Task: estimate the ML-r2SCAN+rVV10 result for Ga₂PSe₂ (2L) (remark: this method failed a lab check).
Answer: work of separation 0.264 J m⁻²

Q: What does ML-r2SCAN+rVV10 give for Sb₂TeSe₂ (2L) (remark: this method failed a lab check)?
A: The work of separation is 0.311 J m⁻².

Task: estimate the ML-r2SCAN+rVV10 result for Ta₃IrS₈ (2L) (remark: this method failed a lab check).
Answer: work of separation 0.343 J m⁻²

Q: What does ML-r2SCAN+rVV10 give for V₂Te₂O₇F₂ (2L) (remark: this method failed a lab check)?
A: The work of separation is 0.795 J m⁻².

Task: estimate the ML-r2SCAN+rVV10 result for PdS₂ (2L) (remark: this method failed a lab check).
Answer: work of separation 0.400 J m⁻²

Q: What does ML-r2SCAN+rVV10 give for Mg₂Al₂S₅ (2L) (remark: this method failed a lab check)?
A: The work of separation is 0.246 J m⁻².

Task: estimate the ML-r2SCAN+rVV10 result for Nb₃AgTe₆ (2L) (remark: this method failed a lab check).
Answer: work of separation 0.416 J m⁻²

Task: estimate the ML-r2SCAN+rVV10 result for Mn₂Ga₂S₅ (2L) (remark: this method failed a lab check).
Answer: work of separation 0.273 J m⁻²

Task: estimate the ML-r2SCAN+rVV10 result for Sb₂AsS₂ (2L) (remark: this method failed a lab check).
Answer: work of separation 0.388 J m⁻²

Task: estimate the ML-r2SCAN+rVV10 result for PtNiS₄ (2L) (remark: this method failed a lab check).
Answer: work of separation 0.388 J m⁻²

Q: What does ML-r2SCAN+rVV10 give for VTe₂ (2L) (remark: this method failed a lab check)?
A: The work of separation is 0.361 J m⁻².

Q: What does ML-r2SCAN+rVV10 give for bilayer IrBr4 (remark: this method failed a lab check)?
A: The work of separation is 0.250 J m⁻².